Formula	Symmetry	Method	Shear modulus [GPa]
CaLaCuIn	P-3m1	ML-r2SCAN+rVV10	16.7
SrCr₆SiB₂O₁₅	P2₁2₁2₁, #19	ML-r²SCAN	96
SrTi₄Sb₂	R3̄m, #166	ML-r²SCAN	34.1
HfAl2Tl2In6S15	P2221	ML-r2SCAN+rVV10	22.0
TiTa₂VC₂	P3m1, #156	ML-r²SCAN	129
Ge₂NbSb	Fm3̄m, #225	ML-r²SCAN	53
Zr₃AlC	Pm3̄m, #221	ML-r²SCAN	85
V5Ru2Zn	P1	ML-r²SCAN	94